formula	symmetry	functional	resistivity times mean free path [×10⁻¹⁶ Ω m²]
tetragonal YZn3Si	No. 107	ML-r2SCAN meta-GGA	22.0
GaTaRh	Cmcm	ML-r2SCAN meta-GGA	13.8
tetragonal Ti2FePt3Si4	No. 115	ML-r2SCAN meta-GGA	34.3
rhombohedral ordered YSb0.2P0.8	No. 166	ML-r2SCAN meta-GGA	54.7
orthorhombic Bi2CuMnS5	No. 36	ML-r2SCAN meta-GGA	92
La2Pd2Al	Immm	ML-r2SCAN meta-GGA	16.3
tetragonal Sc4Ga7PtAu5	No. 87	ML-r2SCAN meta-GGA	20.4
orthorhombic Mg8Zr2Co3Pd6Pt2	No. 51	ML-r2SCAN meta-GGA	22.5
tetragonal Os4PdPt4	No. 139	ML-r2SCAN meta-GGA	8.4
orthorhombic PtSe	No. 63	ML-r2SCAN+rVV10	22.0
monoclinic La8Pd2Zn	No. 12	ML-r2SCAN meta-GGA	24.7
monoclinic Y2WSb	No. 11	ML-r2SCAN meta-GGA	31.7
trigonal HfTiNGe	No. 164	ML-r2SCAN meta-GGA	12.5
tetragonal Mg6Ni2In	No. 139	ML-r2SCAN meta-GGA	14.6
ScVNi6	Pmm2	ML-r2SCAN meta-GGA	16.3
triclinic Ni2CuTiN	No. 2	ML-r2SCAN meta-GGA	16.7